Machine-learning estimates, not calculations

Q: What does estimated r²SCAN+rVV10 give for orthorhombic TlAgTe (001) deposited on hexagonal Na3As (10-10)?
A: The interfacial work of separation is 0.8 J/m^2.

Q: What does estimated r²SCAN+rVV10 give for Fm-3m Pd(100) on I-42d CuInSe2(101) (remark: this method failed a lab check: work of separation)?
A: The interfacial work of separation is 2.2 J/m^2.

Task: estimate the estimated r²SCAN+rVV10 result for a Sn (100) coating on Y2SiO5 (001) (remark: this method failed a lab check: a work of adhesion's change between two substrates).
Answer: interfacial work of separation 0.64 J/m^2

Task: estimate the estimated r²SCAN+rVV10 result for rhombohedral SrCN2 (01-12) deposited on hexagonal PbI2 (0001) [4H polytype].
Answer: interfacial work of separation 0.26 J/m^2

Task: estimate the estimated r²SCAN+rVV10 result for cubic MgCu2 (100) deposited on SiO2 (001) (I-42d) (remark: this method failed a lab check: work of separation).
Answer: interfacial work of separation 3.08 J/m^2

Task: estimate the estimated r²SCAN+rVV10 result for a Ca (111) coating on YSi (010) (remark: this method has passed no lab check, and failed one on pairs that react).
Answer: interfacial work of separation 1.21 J/m^2

Task: estimate the estimated r²SCAN+rVV10 result for hexagonal LaZn5 (10-10) deposited on trigonal Sc2C (01-11).
Answer: interfacial work of separation 2.51 J/m^2

Q: What does estimated r²SCAN+rVV10 give for hexagonal Ru (10-10) deposited on tetragonal RuO2 (110)?
A: The interfacial work of separation is 2.92 J/m^2.

Task: estimate the estimated r²SCAN+rVV10 result for tetragonal PrOI (001) deposited on cubic SrZrO3 (100).
Answer: interfacial work of separation 0.37 J/m^2

Task: estimate the estimated r²SCAN+rVV10 result for a Hf (0001) coating on Ti5Si3 (10−10) (remark: this method has passed no lab check, and failed one on pairs that react).
Answer: interfacial work of separation 4.02 J/m^2

Q: What does estimated r²SCAN+rVV10 give for trigonal SrMg2N2 (0001) deposited on cubic BeSe (110)?
A: The interfacial work of separation is 0.43 J/m^2.

Q: What does estimated r²SCAN+rVV10 give for tetragonal BaSe3 (101) deposited on tetragonal Sr4As2O (101)?
A: The interfacial work of separation is 0.99 J/m^2.

Q: What does estimated r²SCAN+rVV10 give for tetragonal Zr2Si (001) deposited on orthorhombic PtO2 (110) (remark: this method failed a lab check: work of separation)?
A: The interfacial work of separation is 6.64 J/m^2.

Task: estimate the estimated r²SCAN+rVV10 result for Fm-3m Cu(110) on Ama2 Sr2SnS4(100) (remark: this method failed a lab check: work of separation).
Answer: interfacial work of separation 1.02 J/m^2

Task: estimate the estimated r²SCAN+rVV10 result for orthorhombic Nb2B3 (010) deposited on orthorhombic FeSe2 (010) (remark: this method failed a lab check: work of separation).
Answer: interfacial work of separation 2.38 J/m^2

Q: What does estimated r²SCAN+rVV10 give for I4/m Ti5Se4(110) on P4/mbm Ta3B2(100)?
A: The interfacial work of separation is 2.16 J/m^2.

Q: What does estimated r²SCAN+rVV10 give for TiO2 (100) (P4_2/mnm) deposited on monoclinic Te2O5 (10-1)?
A: The interfacial work of separation is 0.7 J/m^2.

Task: estimate the estimated r²SCAN+rVV10 result for Al(001) on YTaO4(−111) (M′-fergusonite structure) (remark: this method failed a lab check: a work of adhesion's change between two substrates).
Answer: interfacial work of separation 0.82 J/m^2

Q: What does estimated r²SCAN+rVV10 give for cubic Au (100) deposited on trigonal AgScSe2 (10-10) (remark: this method failed a lab check: work of separation)?
A: The interfacial work of separation is 1.25 J/m^2.

Q: What does estimated r²SCAN+rVV10 give for I4/mmm TiGa3(001) on Fm-3m ZrB12(100)?
A: The interfacial work of separation is 3.82 J/m^2.

Q: What does estimated r²SCAN+rVV10 give for cubic V3Sb (110) deposited on tetragonal CuInSe2 (110) (remark: this method failed a lab check: work of separation)?
A: The interfacial work of separation is 2.97 J/m^2.

Task: estimate the estimated r²SCAN+rVV10 result for orthorhombic CaAg (001) deposited on orthorhombic CoGe2 (201).
Answer: interfacial work of separation 1.89 J/m^2

Q: What does estimated r²SCAN+rVV10 give for cubic Th (111) deposited on cubic HfRu (110)?
A: The interfacial work of separation is 3.23 J/m^2.

Q: What does estimated r²SCAN+rVV10 give for cubic BeTe (100) deposited on cubic C (100)?
A: The interfacial work of separation is 2.76 J/m^2.